Estimates from a network trained on simulations for materials that may not exist

GeS2 (P21/c), P on S's site by ML-HSE (remark: further charges may be stable) -> transition level ε(+/0) measured from the VBM 1.23 eV
a-Ag<sub>17</sub>Sn<sub>13</sub>Se<sub>70</sub> by ML-r2SCAN+rVV10 (remark: a learned potential made the glass) -> mass density ρ<sub>m</sub> 5.56 g/cm^3